Estimates, from a fitted model

Columns: ML-estimated band gap [eV]; ML-estimated bulk modulus B [GPa]; ML-estimated melting point [kelvin]; ML-estimated volume per atom [Å^3]; ML-estimated Debye temperature θ_D [K]
K3Mg2S4 is 3.8 29.8 1200 26.1 286
Lu4GaSe8 is 1.9 64 1600 24.9 220
CaZrO0.13S2.87 is 2.2 77 1600 21.3 354
Mn3CdSi4H12S6 is 2.9 23.4 660 15.19 284
V2Pb1.2Ba2.8Se6O21 is 2.8 42.8 1000 15.56 267
MgSe2 is 2.5 58 1200 22.3 300
Li3Ca9Ga4P11 is 1.7 56 1500 21.3 401
AgIn0.98Sn0.02O2 is 2.8 132 1600 14.58 292
Cs2GeBr6 is 2.4 11.7 760 34.2 121
Ag2MnSn2Se6 is 1.0 43.3 940 25.1 171
EuMgGeSe4 is 2.1 38.4 1200 26.5 215
Co4Tb2Mn2O11 is 1.2 166 1700 10.72 458
SrBaSe4Ge is 2.5 29.8 1400 30.0 191
Cs2BeInAgF8 is 4.5 40.1 900 17.02 225
Fe1.92Cu0.08O3 is 2.2 202 1700 10.16 566
Al1.88In0.12SiO5 is 8.1 171 1900 10.20 793
RbHoCdS3 is 3.2 34.0 1500 26.5 215
Rb2SnBr5.38I0.62 is 2.2 12.4 760 35.6 123
CrAgP1.9As0.1S6 is 1.3 29.0 1100 20.4 242
Sc0.92Ga0.08OF is 6.7 139 2000 11.75 573
RbNa0.6Ag3.4Se3 is 1.0 35.7 1100 24.8 159
Pb0.4Ge0.6Se is 0.8 39.1 890 25.7 175
Er1.8Tm0.2S3 is 2.5 80 1900 22.8 278
Ti0.9Ta0.1O2 is 3.3 198 2000 10.81 654